## amorphous Nb0.56Ga0.35La0.09O2.06
ML-r2SCAN with HSE06's shift results
remark: a learned potential made the glass; this method failed a lab check
predicted Tauc-plot optical bandgap: 4.40 eV

## P42/nmc HgI2(001) on F-43m GaAs(100)
ML-r2SCAN+rVV10 with HSE06 band edges results
valence band offset of HgI2 with respect to GaAs: -1.56 eV

## monoclinic Cs5VSb2O10 (space group P2/m, monoclinic), point defect Va_O
ML-HSE06 results
remark: further charges may be stable
(0/+1) CTL above the VBM: 2.19 eV

## 1L SnSe contacted by Mo(100)
ML-r2SCAN+rVV10 results
work per unit area to rigidly separate the interface: 4.35 J m⁻²

## amorphous Mo0.65Ti0.17Si0.18
ML-r²SCAN results
remark: a learned potential made the glass; the modulus is about 15% above a fully relaxed glass's
E-modulus: 175 GPa

## monoclinic RaZr2Se5 (space group C2/m, monoclinic)
ML-HSE06 results
predicted band gap E_g: 1.02 eV

## GaNiS3 (space group R-3c)
ML-r2SCAN+U results
direction-averaged coefficient of linear thermal expansion (CLTE) at 300 K: 10.2 ppm/°C

## cubic ordered Hf0.875Ti0.125O2 (space group F-43m, cubic)
ML-r2SCAN+U results
remark: without LO-TO splitting
highest phonon wavenumber at q = 0 (without LO–TO splitting): 769 1/cm

## Y on a ZnO(0001) substrate
ML-r²SCAN results
interfacial energy per unit area (γ_int): -7.10 J m⁻²

## Pd5B2 on a ZnTe(110) substrate
ML-r2SCAN with HSE06 band edges results
remark: this method failed a lab check
n-SBH: 1.15 eV

## Hf3Ge2 on an InGaP2(001) substrate
ML-r2SCAN with HSE06 band edges results
remark: this method failed a lab check
n-SBH: 0.82 eV

## TaNi3 (space group I4/mmm), (101) surface
ML-r²SCAN results
γ_surf: 3.04 J m⁻²

## monoclinic Sr2Rh5Ge4 (space group C2/m, monoclinic)
ML-r²SCAN results
resistivity ρ at 300 K: 47 uOhm cm

## monoclinic BaSr2Mn2Ge4O14 (space group C2, monoclinic), evaluated at temperature T = 300 K
ML-r2SCAN+U results
lattice thermal conductivity κ_pure of isotopically pure material: 2.91 W/m-K

## BaNaLiTa2O7 (space group I4/mmm)
ML-r²SCAN results
hole effective mass m_h*: 2.63 m_0

## tetragonal La10Se19 (space group P4_2/n, tetragonal), point defect Ni_Se, in the growth regime where the defect forms most readily
ML-r2SCAN+rVV10 with HSE06 band edges results
remark: further charges may be stable
formation energy for E_F in the middle of the band gap: 1.61 eV

## amorphous Zn0.61In0.33Sn0.06O1.23
ML-r2SCAN+rVV10 results
remark: a learned potential made the glass
E-modulus: 101 GPa

## TaPd3 on an In2AsP(001) substrate
ML-r²SCAN results
interfacial energy per unit area (γ_int): 0.47 J m⁻²

## Fm-3m TiN(100) on Pnma Ca2GeO4(100)
ML-r2SCAN+rVV10 with HSE06 band edges results
remark: this method failed a lab check
n-SBH: 0.73 eV

## 1L WSe2 contacted by IrTe2
ML-r2SCAN+rVV10 with HSE06 band edges results
remark: this method failed a lab check
n-SBH: 1.24 eV

## Sr3YCr2Co2O13 (space group P-1)
ML-HSE06 results
predicted band gap E_g: 1.36 eV

## tetragonal Rh2HfAl (space group I4/mmm, tetragonal), neutral point defect Va_Rh, rhodium chemical potential at its upper limit
ML-r²SCAN results
formation energy: 2.44 eV

## amorphous Hf0.42Zr0.32La0.26O1.87
ML-r2SCAN with HSE06's shift results
remark: a learned potential made the glass; this method failed a lab check
predicted Tauc-plot optical bandgap: 5.31 eV

## monoclinic Sr12LaLu23O48 (space group Cm, monoclinic)
ML-r²SCAN results
modulus of rigidity (G): 62 GPa